Formula, Functional, Remark, Result
amorphous Zr0.6Si0.4O1.71N0.19 on 3C-SiC, ML-r2SCAN with hybrid band edges, a learned potential made the glass; this method failed a lab check, CBO (Zr₀.₆Si₀.₄O₁.₇₁N₀.₁₉ relative to 3C-SiC) 2.17 eV
amorphous ScYO3 on Si3Ge, ML-r2SCAN with hybrid band edges, a learned potential made the glass; this method failed a lab check, CBO (ScYO₃ relative to Si₃Ge) 1.96 eV
amorphous Hf0.8Mg0.2O1.8 on monolayer MoTe2, ML-r2SCAN with hybrid band edges, a learned potential made the glass; this method failed a lab check, CBO (Hf₀.₈Mg₀.₂O₁.₈ relative to MoTe₂) 2.09 eV
4H-SiC channel with an a-Ge₀.₉Y₀.₁O₂ dielectric, ML-r2SCAN with hybrid band edges, a learned potential made the glass; this method failed a lab check, CBO (Ge₀.₉Y₀.₁O₂ relative to 4H-SiC) 0.04 eV
Ga₂AsP channel with an a-Si₀.₇Ti₀.₃O₂ dielectric, ML-r2SCAN with hybrid band edges, a learned potential made the glass; this method failed a lab check, CBO (Si₀.₇Ti₀.₃O₂ relative to Ga₂AsP) 1.54 eV
ML WSe₂ channel with an a-Al₀.₆Si₀.₄O₀.₃₈N₀.₈₈ dielectric, ML-r2SCAN with hybrid band edges, a learned potential made the glass; this method failed a lab check, CBO (Al₀.₆Si₀.₄O₀.₃₈N₀.₈₈ relative to WSe₂) 1.19 eV
ML WS₂ channel with an a-La₀.₆P₀.₄O₁.₉ dielectric, ML-r2SCAN with hybrid band edges, a learned potential made the glass; this method failed a lab check, CBO (La₀.₆P₀.₄O₁.₉ relative to WS₂) 3.37 eV
4H-SiC channel with an a-GaDyO₃ dielectric, ML-r2SCAN with hybrid band edges, a learned potential made the glass; this method failed a lab check; 4f levels left out, CBO (GaDyO₃ relative to 4H-SiC) -0.29 eV